Estimates from a network trained on simulations for materials that may not exist (not calculations).

Calculations on SrRb6Cl8 (space group Fm-3m) with ML-r²SCAN+rVV10 shifted to the HSE06 gap yield a 589 nm refractive index of 1.54. With ML-r²SCAN shifted to the HSE06 gap, we obtain for Rb3IF8 (space group I4/mmm) a 589 nm refractive index of 1.62. With ML-r²SCAN shifted to the HSE06 gap, we obtain for NiSnFr2Sb2F14 (space group C2/c) a 589 nm refractive index of 1.59. Calculations on ordered Sr0.5Ca0.5WO4 (space group I-4m2) with ML-r²SCAN shifted to the HSE06 gap yield a 589 nm refractive index of 1.85. With ML-r²SCAN shifted to the HSE06 gap, we obtain for Al2NiSe4 (space group P1) a 589 nm refractive index of 2.84. With ML-r²SCAN shifted to the HSE06 gap, we obtain for Ag3ScS3 (space group R-3) a 589 nm refractive index of 3.15. With ML-r²SCAN+U shifted to the HSE06 gap, we obtain for lanthanum niobate (LaNbO4) (space group C2/m) a 589 nm refractive index of 2.03. With ML-r²SCAN shifted to the HSE06 gap, we obtain for As2ZnGeTeS3 (space group Cm) a 589 nm refractive index of 3.50. With ML-r²SCAN+rVV10 shifted to the HSE06 gap, we obtain for Pr4N2Te3 (space group Pnma) a 589 nm refractive index of 3.33. Calculations on VAgLi2O4 (space group I-42m) with ML-r²SCAN shifted to the HSE06 gap yield a 589 nm refractive index of 2.07. Calculations on Cs3SbTe4 (space group I-43m) with ML-r²SCAN+rVV10 shifted to the HSE06 gap yield a 589 nm refractive index of 2.71. Calculations on GaInYAsSe6 (space group R3m) with ML-r²SCAN+rVV10 shifted to the HSE06 gap yield a 589 nm refractive index of 3.90. With ML-r²SCAN+U shifted to the HSE06 gap, we obtain for RhNiBa2O6 (space group P2_1/m) a 589 nm refractive index of 2.68. With ML-r²SCAN+rVV10 shifted to the HSE06 gap, we obtain for Pb3RaF8 (space group Pm-3m) a 589 nm refractive index of 1.78. With ML-r²SCAN shifted to the HSE06 gap, we obtain for Ga3AgTl2F12 (space group R-3m) a 589 nm refractive index of 1.60. With ML-r²SCAN shifted to the HSE06 gap, we obtain for MgCaSbPO7 (space group Aea2) a 589 nm refractive index of 1.74.